We used a machine-learned model to estimate what the named method would give for every value below; these are not calculations or measurements. Some random noise has been added.

The estimated HSE06 value of the interstitial trapping energy (energy before capture minus energy after, neutral charge states throughout) for an extra N atom between lattice sites added to the dopant-decorated vacancy SnV in diamond-cubic germanium (#227) is 2.6 eV.
Estimated HSE06 puts the binding energy (positive if they attract) (between neutral defects) for a chlorine-on-sulfur substitution adjacent to an interstitial ruthenium atom in tungstenite (tungsten(IV) sulfide) (P63/mmc) at about -0.1 eV.
With exchange and correlation described by estimated r2SCAN, the segregation energy (energy change on moving the dopant from inside the semiconductor to its most stable interface site) for the Au_i defect at the Si(001) face beneath a layer of Y₀.₈Sr₀.₂O₁.₄ (remark: an idealized interface; a learned potential made the glass) is -1.8 eV.
For Ag(111) deposited over 9.7e14 Cl atoms per square centimetre on Ti₂N(101) (remark: this method has passed no lab check, and failed one on pairs that react), the interfacial work of separation (both surfaces relaxed, impurity retained by the one that binds it more strongly) expected from estimated r2SCAN+rVV10 is 0.7 J/m2.
System: the Ti-Cu pair (Ti_{Ge}–Cu_{i}) in α-germanium; functional: estimated HSE06; complex binding energy (positive if bound) for neutral defects: 0.4 eV.
The work of adhesion (energy per area to part the interface into relaxed surfaces, leaving the impurity where the energy is lower) obtained with estimated r2SCAN+rVV10 for Pd(111) on baddeleyite-type ZrO₂(1̄11) with F impurities at 3.0e14 cm⁻² trapped beneath the film (remark: this method failed a lab check: a work of adhesion's change between two substrates) is about 1.4 J/m2.
Estimated HSE06 puts the Eb (neutral pair from neutral constituents, > 0 is attractive) for La on Al's site next to vanadium on Al's site in α-Al2O3 (R-3c) at about 0.6 eV.
System: Si-site Cu neighboring W in an interstitial position (Cu_Si–Wᵢ) in zincblende SiGe (an ordered alloy); functional: estimated HSE06; E_bind (positive means attraction) for neutral pair from neutral constituents: 1.9 eV.
Q: What is the estimated r2SCAN interfacial work of separation (both surfaces relaxed, impurity retained by the one that binds it more strongly) for Sc(0001) on Si₂N₂O(110) with an amount of Al equivalent to 1/3 ML where the two meet (remark: not checked against measurements)? A: about 2.01 J/m2.
Here the interface segregation energy (referenced to the dopant inside the semiconductor, negative if the best interface site attracts it) for a single Hf interstitial at the interface of Si(111) with an overlayer of Yb (remark: an idealized interface) is given by estimated r2SCAN as -1.6 eV.
In the estimated HSE06 description of the complex formed when an interstitial S atom joins a vacancy decorated with four Sb on adjacent substitutional sites in Ge (remark: all defects neutral), the interstitial-to-cluster binding energy is 0.3 eV.
The estimated HSE06 prediction for the binding energy Eb (isolated defects minus complex) for neutral defects of a Fe–vacancy defect pair (Fe(Si)–V(Si)) in quartz (silica) (P3221, #154) is 2.4 eV.
Estimated HSE06 puts the attachment energy (one extra neutral interstitial joining a neutral cluster, positive if bound) for the Sn3V cluster in diamond cubic silicon with one Ta atom in an interstitial position attached at 2.4 eV.
Evaluating the work of separation for the Pt(111)-on-corundum-type In₂O₃(112̄0) interface carrying Cl at an areal density of 9.8 nm^-2 (remark: this method failed a lab check: a work of adhesion's change between two substrates) with estimated r2SCAN+rVV10 gives about 0.4 J/m2.
The estimated r2SCAN value of the relaxed separation work (lower of the values for leaving the impurity on the film or on the substrate) for CuPd(110) on ZnGa₂O₄(001) with 4.3 Ti atoms per square nanometre where the two meet (remark: not checked against measurements) is about 2.9 J/m2.
What does estimated r2SCAN give for the relaxed interfacial work of separation of the Ag(001)/β-gallia-type Ga₂O₃(100) stack with Ti at 10.0 atoms per nm² between the layers (remark: not checked against measurements)? about 1.51 J/m2.
Estimated r2SCAN predicts the interfacial segregation energy (energy at the preferred interface site, taking the semiconductor interior as zero) for the Zn interstitial in the interfacial region of ZrMo₂ (relaxed from COD 1522745)/Si(111) (remark: an idealized interface) to be -1.60 eV.
[estimated r2SCAN+rVV10] The relaxed interfacial work of separation for the Al(001)/HfC(110) boundary decorated with H at 0.33 monolayer coverage (remark: this method has passed no lab check, and failed one on pairs that react) is 2.6 J/m2.
